# Properties predicted by machine learning for known or invented materials

When La and Pd on each other's sites in YPd2La10 (space group Fmmm) (charge: 0) is calculated with ML-r2SCAN, the energy cost of swapping two nearby atoms is 1.3 eV.
We ran ML-HSE06 on TmAl3(BO3)4 (space group C2/c, monoclinic) and found that its optical dielectric constant is 3.0.
We ran ML-HSE06+SOC on In0.5Ga0.5As0.25P0.75/GaP on GaP(001) (remark: this method failed a lab check) and found that its VBM of the first layer relative to the second layer is 0.4 eV.
We ran ML-r2SCAN on LaTi15O32 (space group I-4m2, tetragonal) and found that its predicted band gap is 0.0 eV.